Q: What does ML-r2SCAN give for SnSc<sub>4</sub>N<sub>2</sub>S [P3m1, #156]?
A: The elastic modulus c<sub>12</sub> is 68 GPa.

Q: What does ML-r2SCAN give for Nb<sub>3</sub>BiO<sub>9</sub> [P2<sub>1</sub>/m, #11]?
A: The elastic modulus c<sub>12</sub> is 67 GPa.

Task: estimate the ML-r2SCAN result for Mg<sub>4</sub>HfY<sub>3</sub> [P4/mmm, #123].
Answer: elastic modulus c<sub>12</sub> 41 GPa

Q: What does ML-r2SCAN+U give for Ni<sub>5</sub>GeO<sub>8</sub> [P1, #1]?
A: The elastic modulus c<sub>12</sub> is 132 GPa.

Task: estimate the ML-r2SCAN result for Ca3Hg6B8As12P2 [C2].
Answer: elastic modulus c<sub>12</sub> 43 GPa

Task: estimate the ML-r2SCAN result for Pd<sub>3</sub>Zn<sub>15</sub>Nb<sub>2</sub>Mn<sub>13</sub> [Cm, #8].
Answer: elastic modulus c<sub>12</sub> 74 GPa

Task: estimate the ML-r2SCAN+rVV10 result for C5H6N3RbO7 [P21/m].
Answer: elastic modulus c<sub>12</sub> 14 GPa

Task: estimate the ML-r2SCAN result for TiZnSnCr [F-43m].
Answer: elastic modulus c<sub>12</sub> 79 GPa

Q: What does ML-r2SCAN give for ZrNiSi2 [P4/nmm]?
A: The elastic modulus c<sub>12</sub> is 95 GPa.

Q: What does ML-r2SCAN give for ZnRhPtCr [F-43m, #216]?
A: The elastic modulus c<sub>12</sub> is 185 GPa.

Q: What does ML-r2SCAN give for Y<sub>6</sub>BaSi<sub>3</sub>B<sub>6</sub>Se<sub>24</sub>F<sub>2</sub> [P3m1, #156]?
A: The elastic modulus c<sub>12</sub> is 30 GPa.

Q: What does ML-r2SCAN+rVV10 give for CuC10Ru2H8Cl4 [P-1]?
A: The elastic modulus c<sub>12</sub> is 18 GPa.